Machine-learning estimates, not calculations

compound	symmetry	system	theory	remark	result
monoclinic Ga2O3	-	Cd on the Ga sublattice and interstitial Be on neighbouring sites	estimated HSE06	shallow levels aren't counted	+2/+1 charge-state transition energy above the VBM 0.19 eV
h-BN	-	one Y atom in place of a host B atom adjacent to the Co interstitial	ML-predicted HSE06	shallow levels aren't counted	transition level above valence band (0/-1) 4.91 eV
α-Al2O3	-	single Na interstitial in the first coordination shell of Cl substituting for O	estimated HSE06	shallow levels aren't counted	+2/0 level relative to the VBM 6.95 eV
diamond	-	N atom at an interstitial site beside Al in place of one C atom	ML-HSE06	shallow levels aren't counted	(-1/-2) level measured from the valence band maximum 4.15 eV
wurtzite ZnO	-	vacancy of O next to interstitial K	ML-estimated HSE06	shallow levels aren't counted	+3/+1 charge-state transition energy above the VBM 1.13 eV
4H-SiC	P63mc	S replacing a C atom beside O on the Si site	ML-estimated HSE06	shallow levels aren't counted	(+1/0) level measured from the valence band maximum 1.77 eV
α-quartz SiO2	-	C on O's site next to P on O's site	ML-estimated HSE06	shallow levels aren't counted	energy of the +1/0 transition above the valence band top 3.53 eV
A-type lanthanum oxide	-	niobium substituting for lanthanum paired with a vanadium interstitial	estimated DFT-HSE06	shallow levels aren't counted	(5+/4+) charge transition level above the VBM 2.62 eV
monoclinic HfO2	-	one Na atom in place of a host Hf atom and Fe at a site normally held by Hf on neighbouring sites	ML-predicted HSE06	shallow levels aren't counted	transition level for -1/-2 relative to the VBM 1.31 eV